A fitted model's guesses for known or invented materials:

ML-r2SCAN predicts that Ti3Co4Ga in P4/mmm has a ħω_p of 3.31 eV. ML-DD-r2SCANH with spin-orbit coupling predicts that Sr2Zn3F10 in C2/m has an estimated bandgap of 10.19 eV. ML-r2SCAN+rVV10 predicts that a-HfO₂-TiO₂-ZrO₂-Sc₂O₃ (30.2 mol% TiO₂, 21.9 mol% ZrO₂ and 4.2 mol% Sc₂O₃, balance HfO₂) (remark: a learned potential made the glass) has an E-modulus of 138 GPa. ML-r2SCAN+rVV10 predicts that triclinic C₉H₁₂ClN₃O₃Zn in P-1, No. 2 has a hole effective mass m_p* of 9.0 m₀.